Estimates, from a fitted model

# ML-estimated energy gap [eV]; ML-estimated melting temperature [K]; ML-estimated shear modulus [GPa]
KNbS₂O₇: 3.73 926 18.0
Dy₂Mo₃S₁₂: 1.70 1193 17.6
LiYTe₂: 1.91 1567 20.8
Ba3DyTa3O12: 4.27 2019 67
LaBi₀.₁₅In₀.₈₅Te₂: 0.65 1329 21.0
Fe₂Si₀.₇₅Ge₀.₂₅O₄: 3.12 1579 51
W₀.₄Te₀.₆O₃: 3.09 1342 95
Mn₄Sb₂Br₃: 1.84 959 13.9